Surrogate-model predictions

| crystal | method | remark | work of separation [J/m²] |
|---|---|---|---|
| Fm-3m Co2MnAl(110) on R-3m KNdTe2(10-14) | surrogate r²SCAN+rVV10 | this method failed a lab check: work of separation | 1.2 |
| rhombohedral SrSn2As2 (0001)/hexagonal LaZn5 (10-10) | surrogate r²SCAN+rVV10 | - | 1.3 |
| cubic TlBr (110)/orthorhombic SiSe2 (010) | surrogate r²SCAN+rVV10 | - | 0.2 |
| hexagonal Co (10-10)/W (100) (Im-3m) | surrogate r²SCAN+rVV10 | - | 4.7 |
| tetragonal Pt2Si (100)/cubic Al (100) | surrogate r²SCAN+rVV10 | - | 3.2 |
| cubic Nb (110)/orthorhombic CaNb2O6 (010) | surrogate r²SCAN+rVV10 | this method failed a lab check: work of separation | 2 |
| Al3Sc (111)/calcite-structured MgCO3 (10−14) interface | surrogate r²SCAN+rVV10 | this method failed a lab check: a work of adhesion's change between two substrates | 0.5 |
| P-3m1 Pd3P2S8(0001) on I4/mcm KN3(100) | surrogate r²SCAN+rVV10 | - | 0.2 |
| cubic Th (111)/hexagonal Ti (0001) | surrogate r²SCAN+rVV10 | - | 3.1 |
| Fd-3m TiW(110) [bcc (110)] on P-62m Pt2Ge(10-10) | surrogate r²SCAN+rVV10 | - | 4.8 |
| cubic LuMg (110)/orthorhombic Y3GaO6 (110) | surrogate r²SCAN+rVV10 | this method failed a lab check: work of separation | 2.5 |
| cubic BaMoO3 (100)/hexagonal CuScO2 (11-20) | surrogate r²SCAN+rVV10 | this method failed a lab check: work of separation | 1.5 |
| hexagonal NiAs (10-10)/orthorhombic Li3PO4 (100) | surrogate r²SCAN+rVV10 | this method failed a lab check: work of separation | 0.3 |
| cubic ScB12 (110)/tetragonal Zr5Te4 (100) | surrogate r²SCAN+rVV10 | - | 1.3 |
| cubic HfIr3 (111)/monoclinic MoO2 (10-1) | surrogate r²SCAN+rVV10 | - | 2.9 |
| rhombohedral B6O (10-11)/cubic Na2Te (111) | surrogate r²SCAN+rVV10 | - | 1.2 |